Pd in Fm-3m, dilute Mn solute; ML-DFT (r2SCAN); ΔH_sol (elemental solute reference) -1.6 eV
B1 O1 Rb3 in Cm; ML-r2SCAN+rVV10; modulus of rigidity (G) 3.6 GPa
As1 In1 La1 in Cmcm, (111)-oriented surface; ML-r2SCAN+rVV10; E_surf 0.8 J m⁻²
As2 Ba1 K1 Sn1 in P-1; ML-r2SCAN and r2SCAN+rVV10; high-frequency dielectric constant ε∞ 8
F4 N2 Zn2 in C2/m; ML-r2SCAN+rVV10; me* 1.3 mₑ
amorphous Zr71La29 oxide; ML-r2SCAN with HSE06's shift (remark: a learned potential made the glass; this method failed a lab check); predicted band gap energy by the Tauc method 5.2 eV
HfTiNb4O8Sb4 in Pc; ML-hybrid DFT (HSE06); formation energy -2.0 eV per atom
Cs1 Cu1 Mo1 S4 in I-4; ML-DD-r2SCANH with spin-orbit coupling; predicted band gap 2.5 eV
Al1 Ca2 in Pnma, interstitial Ca (Ca_{i}) diffusion, path: the easiest; ML-r2SCAN on a learned potential's paths; migration energy 0.1 eV
Pt3Sn deposited on 6H-SiC(000-1); ML-DFT (r2SCAN); specific interfacial energy 0.0 J m⁻²
amorphous As21Sb11S51Se17; ML-r2SCAN+D3 (remark: a learned potential made the glass); form. energy -0.1 eV per atom
Ca3 N2 O2 Sr2 in R-3m, (10-17)-oriented surface; ML-DFT (r2SCAN); E_surf 0.7 J m⁻²
F1 O10 Si3 Y3 in P21/c, (100)-oriented surface; ML-DFT (r2SCAN); E_surf 1.0 J m⁻²
Ba7 Cs2 Ge1 Te10 in Cc; ML-r2SCAN+rVV10; me* 1.1 mₑ
interface of Al0.6875Ga0.3125As with In0.625Al0.375P, pseudomorphic on GaAs(110); ML-HSE06 + SOC (remark: this method failed a lab check); conduction band offset ΔEc (positive if lower in the first layer) -0.1 eV
DyAsO3 in Pnma, (121) surface; an ML model of the study of adsorption in HSE06 (starting from r2SCAN's structures); sulfur adsorption energy calculated with the HSE06 hybrid functional 0.8 eV
ZrIr2 deposited on Si(111), with Ir segregated at the interface; ML-r2SCAN with HSE06 band edges (remark: this method failed a lab check); n-SBH 0.6 eV
YPt2Rh2 in P4/nmm; ML-DFT (r2SCAN); predicted band gap 0.0 eV
Al2 Nb5 in R-3m; ML-DFT-PBEsol; electrical resistivity at 300 K 54 micro-ohm cm
Ho deposited on InP(001); ML-DFT (r2SCAN); specific interfacial energy -3.5 J m⁻²
amorphous B0.72Al0.28OxNy (N/(N+O) = 0.49); ML-DFT (r2SCAN) (remark: a learned potential made the glass); static dielectric constant 6.0
a-HfO2 with a ScZr metal gate; ML-DFT (r2SCAN) (remark: a learned potential made the glass); unrelaxed work of separation 4.0 J m⁻²
In0.5625Al0.0625Ga0.375As/In0.3125Al0.6875As0.75Sb0.25 on In0.0625Al0.9375P(001); ML-HSE06 + SOC (remark: this method failed a lab check); conduction band offset ΔEc (positive if lower in the first layer) 0.2 eV
Pm-3m SrTiO3(100) deposited on Immm RbO(011); ML-r2SCAN+rVV10 (remark: this method failed a lab check); work per unit area to separate the interface into two free surfaces 0.5 J m⁻²
a-HfO2 with a crystalline W3TiN4 metal gate, interfacial oxygen 2 nm⁻²; ML-DFT (r2SCAN) (remark: a learned potential made the glass); unrelaxed work of separation 3.7 J m⁻²
monolayer MoTe2 on Bi(0001); ML-r2SCAN+rVV10 with HSE06 band edges (remark: this method failed a lab check); n-SBH 0.3 eV
Al1 O5 Sc1 Sr2 in Cm; ML-DFT (r2SCAN); formation energy -3.4 eV per atom
V6Ni16Si7 in Fm-3m; ML-DFT (r2SCAN); unscreened plasma frequency 1.6 eV
Re solute in Ni at 550 K; ML-DFT (r2SCAN); grain-boundary segregation free energy ΔG_seg -0.2 eV
Ca7 O10 Sc2 in P-1; ML-DFT (r2SCAN); static dielectric constant κ 16
a-SiO2/a-HfO2 interface with Li–Nd oxide interlayer (cation ratio 75:25); ML-DFT (r2SCAN) (remark: a learned potential made the glass; this method failed a lab check; the HfO2 is largely crystalline); Vt shift -0.80 V
a-Si<sub>16</sub>Ta<sub>10.1</sub>Y<sub>6.5</sub>O<sub>67.3</sub>; ML-DFT (r2SCAN) (remark: a learned potential made the glass); form. energy -3.1 eV per atom